Machine-learning estimates, not calculations

ML-r2SCAN+rVV10 predicts that Pm-3m BaSnO3(110) on Fm-3m Cs2PbCl6(110) has a work of separation of 0.6 J/m². ML-r2SCAN+rVV10 gives P42/mnm RuIn3(001) on P-421m BaS3(001) a work of separation of 1.29 J/m². ML-r2SCAN+rVV10 predicts that the Ba2ZnAs2(110) [Ibam]/ZnGeN2(100) [Pna2_1] interface has a work of separation of 0.99 J/m². ML-r2SCAN+rVV10 predicts that the BaPd(010) [Cmcm]/CdSe(110) [F-43m] interface (remark: this method failed a lab check: work of separation) has a work of separation of 0.92 J/m². ML-r2SCAN+rVV10 predicts that the TiGa3(001) [I4/mmm]/LaNi2(111) [Fd-3m] interface has a work of separation of 2.34 J/m². ML-r2SCAN+rVV10 gives the AlAs(110) [F-43m]/LaInO3(110) [Pnma] interface a work of separation of 1.54 J/m². ML-r2SCAN+rVV10 gives the CoSn2(101) [I4/mcm]/P2O5(100) [Pnma] interface (remark: this method failed a lab check: work of separation) a work of separation of 0.22 J/m². ML-r2SCAN+rVV10 predicts that the Ti5Te4(110) [I4/m]/MgSc2S4(110) [Fd-3m] interface (remark: this method failed a lab check: work of separation) has a work of separation of 0.46 J/m². ML-r2SCAN+rVV10 predicts that I4/mcm Ta2B(101) on Fm-3m NaF(100) (remark: this method failed a lab check: work of separation) has a work of separation of 0.74 J/m². ML-r2SCAN+rVV10 predicts that Fd-3m MgCu2(111) on I4/mcm Mo5Si3(110) has a work of separation of 3.51 J/m². ML-r2SCAN+rVV10 gives the Ta(110)–VB(101) interface (remark: this method has passed no lab check, and failed one on pairs that react) a work of separation of 5.08 J/m². ML-r2SCAN+rVV10 gives P4/mmm MnPt(101) on P-3m1 Ge2As2Te5(0001) (remark: this method failed a lab check: work of separation) a work of separation of 1.26 J/m².